- Ba<sub>9</sub>Sr<sub>6</sub>Ru<sub>5</sub>Pb<sub>5</sub>O<sub>30</sub> in P2<sub>1</sub>: ML-hybrid DFT (HSE06) electronic dielectric constant 4.97
- Co<sub>2</sub>ZrZn in P2<sub>1</sub>3: ML-PBEsol + SOC room-temperature resistivity 88 micro-ohm cm